# Neural-network predictions for possibly hypothetical materials (not calculations)

[ML-r2SCAN meta-GGA] MgHfPt8B2 (P6/mmm): interband ε2 at 5 eV = 8.10
[ML-r2SCAN meta-GGA] Pd5Pt5Al2 (C2/m): interband ε2 at 5 eV = 5.36
[ML-r2SCAN meta-GGA] Ce3Sn6B2Os6W8 (Cmmm): interband ε2 at 5 eV = 13.0
[ML-r2SCAN meta-GGA] Ni2PtS4 (Fd-3m): interband ε2 at 5 eV = 4.40
[ML-r2SCAN meta-GGA] Sr2Ni12Si7 (P-6): interband ε2 at 5 eV = 7.21
[ML-r2SCAN meta-GGA] NbCo4B2 (Cmmm): interband ε2 at 5 eV = 8.11
[ML-r2SCAN meta-GGA] YRhCoB2 (I-4m2): interband ε2 at 5 eV = 7.90
[ML-r2SCAN meta-GGA] YW (Imma): interband ε2 at 5 eV = 8.8